These calculated values have been blurred a little, so none is exact

beta-Si3N4 (space group P63/m), P on Si's site next to Si on N's site by approximate HSE06 hybrid DFT (remark: some electrons of P_Si–Si_N(-3) may be the host's own; some electrons of P_Si–Si_N(-4) may be the host's own; P_Si–Si_N(-4) may not be converged; P_Si–Si_N can rearrange into a lower defect; the host may rearrange around P_Si–Si_N(-4)) -> trap level E_t − E_v (3-/4-) 5.61 eV
zinc-blende InP (space group F-43m), P on In's site next to P on In's site by approximate HSE06 hybrid DFT -> trap level E_t − E_v (2+/0) 1.52 eV
wurtzite zinc(II) oxide, Ge interstitial migration, charge state +2 by approximate r2SCAN meta-GGA (remark: In r2SCAN a form with the displaced host atom further from the guest, or the host further rearranged, lies up to 0.3 eV below the lowest compact form) -> barrier to migration along the (0 0 1) plane 0.42 eV
A-type lanthanum(III) oxide, Ge at the La position neighboring Si at the La position by approximate HSE06 hybrid DFT -> E_b (positive = bound) for (Ge_La-Si_La)′′ from Ge_La′′′ + Si_La• 0.38 eV
bcc tantalum metal, vacancy-assisted diffusion of substitutional Zn on Ta sites by approximate r2SCAN meta-GGA -> E_mig for 3D diffusion 0.72 eV
tetragonal rutile stannic oxide, Ga at the Sn position neighboring Ga at the Sn position by approximate HSE06 hybrid DFT -> trap level E_t − E_v (0/-) 0.87 eV
monoclinic hafnium dioxide, W at the Hf position neighboring a vacancy on the O sublattice by approximate HSE06 hybrid DFT -> E_b (positive = bound) for (W_Hf-V_O)•• from W_Hf× + V_O•• 0.27 eV
cubic yttrium(III) oxide, Si at the Y position neighboring interstitial O by approximate HSE06 hybrid DFT (remark: the host may rearrange around Si_Y–O_i(0)) -> E_b (positive = bound) for neutral defects 3.87 eV
diamond cubic elemental silicon (space group Fd3̄m), C on a lattice site neighboring Zn on a lattice site by approximate HSE06 hybrid DFT -> trap level E_t − E_v (0/-) 0.19 eV
wurtzite beryllia, Ru interstitial migration, charge state +1, unpaired electrons: 1 by approximate r2SCAN meta-GGA -> barrier to migration along the (0 0 1) plane 1.55 eV
4H-carborundum (space group P6₃mc), F at the C position neighboring Ti at the Si position by approximate HSE06 hybrid DFT -> E_b (positive = bound) for (F_C-Ti_Si)• from F_C• + Ti_Si× 0.79 eV
ordered Hf₀.₅Zr₀.₅O₂ (space group Pc), Sr at the Hf position neighboring Ti at the Hf position, alloy with ordered site occupancy by approximate HSE06 hybrid DFT (remark: the host may rearrange around Sr_Hf–Ti_Hf(0)) -> E_b (positive = bound) for neutral defects 1.25 eV
α-calcium difluoride, La at the Ca position neighboring O at the F position by approximate HSE06 hybrid DFT -> E_b (positive = bound) for (La_Ca-O_F)× from La_Ca• + O_F′ 1.11 eV
β-gallia (space group C2/m), S at the O position neighboring Zn at the Ga position by approximate HSE06 hybrid DFT -> trap level E_t − E_v (3+/+) 1.48 eV
wurtzite gallium(III) nitride (space group P6₃mc), Li at the Ga position neighboring O at the N position by approximate HSE06 hybrid DFT -> trap depth E_c − E_t (0/-) 2.31 eV
tetragonal SrTiO3 (space group I4/mcm), F on O's site next to Nb on Ti's site by approximate HSE06 hybrid DFT (remark: sensitive to the host's soft mode; the perfect host can distort, which the reference lacks) -> E_b (positive = bound) for (F_O-Nb_Ti)•• from F_O• + Nb_Ti• -0.5 eV
zincblende boron nitride, As interstitial migration, charge state +5 by approximate r2SCAN meta-GGA (remark: In r2SCAN a form with the displaced host atom further from the guest, or the host further rearranged, lies up to 1.0 eV below the lowest compact form) -> E_mig for 3D diffusion 7 eV
low quartz (silicon dioxide), B at the Si position neighboring N at the O position by approximate HSE06 hybrid DFT (remark: B_Si–N_O(+3) may not be converged; B_Si–N_O(+2) has rearranged away from the named sites; the host may rearrange around B_Si–N_O(+2); the host may rearrange around B_Si–N_O(+3)) -> trap level E_t − E_v (3+/2+) 0.29 eV
hcp ruthenium metal, vacancy-assisted diffusion of substitutional Mg on Ru sites by approximate r2SCAN meta-GGA -> E_mig for 3D diffusion 1.82 eV
indium gallium zinc oxide (space group P2/m), N at the O position neighboring a vacancy on the Ga sublattice, alloy with ordered site occupancy by approximate HSE06 hybrid DFT (remark: the host may rearrange around N_O–v_Ga(+1); the host may rearrange around N_O–v_Ga(0)) -> trap level E_t − E_v (+/0) 2.35 eV
bixbyite indium sesquioxide, Zn at the In position neighboring Zn at the In position by approximate HSE06 hybrid DFT (remark: the host may rearrange around Zn_In–Zn_In(+1)) -> trap level E_t − E_v (+/0) 0.72 eV
wurtzite aluminium nitride, As interstitial migration, charge state -1 by approximate r2SCAN meta-GGA -> E_mig for 3D diffusion 1.91 eV
rhombohedral perovskite lanthanum aluminum oxide, vacancy on the Al sublattice neighboring a vacancy on the O sublattice by approximate HSE06 hybrid DFT -> E_b (positive = bound) for (V_Al-V_O)′ from V_Al′′′ + V_O•• 1.86 eV
zincblende zinc telluride, vacancy-assisted diffusion of substitutional Cu on Zn sites, charge state -2, unpaired electrons: 1 by approximate HSE06 hybrid DFT (remark: At the lowest form or the saddle a carrier is only weakly bound, and spreads over much of the supercell) -> E_mig for 3D diffusion 1.57 eV